crystal	space group	case	functional	remark	result
bilayer PtTeSe	-	-	ML-r²SCAN+rVV10	this method failed a lab check	work of separation W_sep 0.387 J m⁻²
cadmium zinc telluride Cd3ZnTe4	I-42m	-	ML-r²SCAN and r²SCAN+rVV10	-	ε(0) 10.5
thallium mercury chloride Tl2HgCl2	Cmcm	-	ML-r2SCAN meta-GGA	-	formation enthalpy -0.88 eV per atom
GaN/In0.25Al0.0625Ga0.6875N on In0.3125Al0.25Ga0.4375N(10−10)	-	-	ML-HSE06 with spin–orbit coupling	this method failed a lab check	VBO (GaN relative to In0.25Al0.0625Ga0.6875N) -0.02 eV
amorphous Nb0.66Ti0.17Te0.09Si0.08O2.33	-	-	ML-r²SCAN+rVV10	a learned potential made the glass	E 71 GPa
ZnBiSeN	Pca21	(110) surface	ML-r2SCAN meta-GGA	-	E_vac − E_VBM 5.02 eV
Al3MgSbO8	R-3m	-	ML-HSE06 hybrid DFT	-	electronic part of the relative permittivity (εel) 2.97
YAlO3(100) (orthorhombic perovskite structure)/Pt(001) interface	-	-	ML-r²SCAN+rVV10	this method failed a lab check	W_sep 1.57 J m⁻²
Zn7O12P2	Imma	temp. 300 K	ML-r²SCAN+U	-	lattice thermal conductivity without isotope scattering 2.36 W m⁻¹ K⁻¹
BeB2C	C2	(10-1) surface	ML-r2SCAN meta-GGA	-	WF 4.28 eV
Sb	R-3m	dilute Zn solute	ML-r²SCAN+rVV10	-	solution energy referenced to the solute's elemental chemical potential 0.57 eV
BaGeCrTe3	P21/m	-	ML-r²SCAN+rVV10	-	formation enthalpy -0.82 eV per atom
Ca3VB3O9	R-3	temp. 300 K	ML-r²SCAN+U	-	lattice thermal conductivity without isotope scattering 2.83 W m⁻¹ K⁻¹
Bi2YO4Br	P4/mmm	-	ML-r2SCAN meta-GGA	-	electronic contribution to the dielectric constant from r2SCAN 5.33
amorphous SiO2/HfO2 with a mixed-oxide dipole layer (75% Pa, 25% Ge)	-	-	ML-r2SCAN meta-GGA	a learned potential made the glass; this method failed a lab check; the HfO2 is largely crystalline	threshold voltage shift -0.207 V
TiN(100)/ML ZrSe2 junction	-	-	ML-r²SCAN+rVV10	-	unrelaxed work of separation W_sep 1.00 J m⁻²
Y-Sc-Ir compound YSc2Ir3	P4/mmm	(102) slab	ML-r2SCAN meta-GGA	-	E_ads(F) from r2SCAN -2.52 eV
CuTe–c-BN(110) interface	-	-	ML-r2SCAN meta-GGA	-	interface energy E_int 3.42 J m⁻²
PbZr3O7	P21/m	Zr and Pb on each other's sites, charge: 0	ML-r2SCAN meta-GGA	-	site-exchange energy for two neighboring atoms 1.96 eV
rubidium gallium titanium oxide RbGaTiO4	Pnma	(001) slab	ML-r2SCAN meta-GGA	-	E_vac − E_VBM 5.85 eV
La-Ni-Rh compound LaNi3Rh2	P6/mmm	-	ML-r2SCAN meta-GGA	-	formation enthalpy -0.26 eV per atom
Ta2Si(101) (CuAl2 structure)/Fe(110) interface	-	-	ML-r²SCAN+rVV10	this method failed a lab check	W_sep 4.51 J m⁻²
amorphous SiO2/HfO2 with a mixed-oxide dipole layer (75% Eu, 25% Tl)	-	-	ML-r2SCAN meta-GGA	a learned potential made the glass; this method failed a lab check; the HfO2 is largely crystalline	threshold voltage shift -0.618 V
amorphous SiO2/HfO2 with an oxide layer of 50% Bi and 50% Te	-	-	ML-r2SCAN meta-GGA	a learned potential made the glass; this method failed a lab check; the HfO2 is largely crystalline	threshold voltage shift -0.719 V